Surrogate-model predictions

* θ-Al2O3, In on Al's site next to Te on O's site: estimated HSE06 (remark: shallow levels aren't counted) energy of the +4/+3 transition above the valence band top 0.28 eV
* beta-Si3N4 in P63/m, complex of substitutional Ti on the Si site and the Sn_Si substitutional defect at nearest-neighbour separation: ML-predicted HSE06 pair binding energy at total charge -1 0.01 eV